compound; space group; case; theory; remark; result
Rh(001) in contact with spinel-structured ZnAl2O4(001); -; -; ML-r²SCAN+rVV10 with HSE06 band edges; -; n-type Schottky barrier 2.92 eV
TlCuZn2As2S6; #23; neutral sulfur vacancy defect (Vac_S), S-rich regime; ML-r²SCAN; -; E_form 1.83 eV
monolayer MoSi2N4 on Sb(01-12); -; -; ML-r²SCAN+rVV10; -; ideal work of separation (unrelaxed) 0.31 J m-2
Zr4PdGe; #124; -; ML-r²SCAN; -; B0 126 GPa
ReNb3Ir8; #160; -; ML-r²SCAN; -; B0 329 GPa
HgCdS2; Cmm2; (221) surface, from the bulk band edges; ML-HSE; -; ionization energy 6.32 eV
Cu2MgGeSeS3; #8; -; ML-r²SCAN and r²SCAN+rVV10; -; static dielectric constant κ 9.5
(Nb,Te)Ox-inserted amorphous SiO2/HfO2 (inserted cations: 50% Nb, 50% Te); -; -; ML-r²SCAN; "a learned potential made the glass; this method failed a lab check; the HfO2 is largely crystalline"; threshold-voltage change (ΔVTH) -0.635 V
amorphous Ti44Ta37Mo19 oxide; -; -; ML-r²SCAN+rVV10; a learned potential made the glass; formation energy -2.98 eV/atom
InAs–Al0.4375Ga0.5625As0.125Sb0.875 heterointerface on a (001) In0.5625Al0.4375As substrate; -; -; ML-HSE06 + SOC; this method failed a lab check; VBO (InAs relative to Al0.4375Ga0.5625As0.125Sb0.875) -0.43 eV
ScPd2Ga on H-terminated diamond(110); -; -; ML-r²SCAN with HSE06 band edges; this method failed a lab check; n-type Schottky barrier 4.86 eV
amorphous Al42La36Si22 oxide; -; -; ML-r²SCAN+rVV10; a learned potential made the glass; mass density 4.34 g/cm^3
GeTiF6; #148; at a temperature of 300 K; ML-r²SCAN; -; isotopically pure lattice thermal conductivity 1.29 W/(m K)
strontium molybdate(IV) (SrMoO3); #14; (010) surface, from the bulk band edges; ML-r²SCAN+U; -; ionization energy 4.02 eV
Mg2ZnTe3 (010) surface; #36; -; ML-r²SCAN; -; surface energy γ 0.31 J m-2
amorphous Si72La28 oxynitride with 23% N; -; -; an ML model of a learned potential; -; mass density 3.78 g/cm^3
Mn15Cu18Si5Pd6; #9; -; ML-r²SCAN; -; plasma frequency ωp 2.57 eV
ordered Hg0.4Zn0.6S; #5; -; ML-PBEsol+U; -; static dielectric constant κ 13.0
glassy Si0.72Ta0.28Ox; -; -; ML-HSE; a learned potential made the glass; predicted gap with tail states 5.36 eV
Sr2Au3Ge (010) surface; #25; -; ML-RPBE; -; energy of hydrogen adsorption with the revised Perdew–Burke–Ernzerhof (RPBE) functional -0.14 eV
Mn2Ir; #58; -; ML-r²SCAN; -; formation energy from the elements -0.38 eV/atom
Rh2Al2Bi (20-1) surface; #12; -; ML-r²SCAN; -; surface energy γ 0.66 J m-2
Fe(110) on BaWO4(101) (scheelite structure); -; -; ML-r²SCAN+rVV10 with HSE06 band edges; -; n-type Schottky barrier 1.80 eV
CrIn2 (21-31) surface; #180; -; ML-GGA-PBEsol; -; surface energy γ 1.02 J m-2
Ag2SO4(011) [Fddd]/CaMg2N2(0001) [P-3m1] junction; -; -; ML-r²SCAN+rVV10; this method failed a lab check; ideal work of separation (W_sep) 1.32 J m-2
CaTeS4; #52; -; ML-r²SCAN; -; hole effective mass mp* 1.40 mₑ
CsAgZrS3; #63; -; ML-r²SCAN and r²SCAN+rVV10; -; static dielectric constant κ 38.0
double perovskite Cs2NaErCl6; -; substitutional magnesium on the erbium site (Mg_Er); ML-HSE; "further charges may be stable; 4f levels left out"; (0/−1) thermodynamic transition level above the valence band edge 1.16 eV
ordered GaSb0.25As0.75; #215; interstitial gallium (Ga_i) diffusion, path: the easiest; ML-r²SCAN+rVV10 on a learned potential's paths; -; migration energy barrier 0.66 eV
Li3MgNbO5; Pca21; (101) surface; ML-r²SCAN+rVV10; -; surface energy γ 1.10 J m-2
TiAl3(001) [I4/mmm]/Mg3Sb2(0001) [P-3m1] junction; -; -; ML-r²SCAN+rVV10; this method failed a lab check; ideal work of separation (W_sep) 1.59 J m-2
Po6InAl2; I4/mmm; (112) surface; ML-r²SCAN+rVV10; -; workfunction 4.70 eV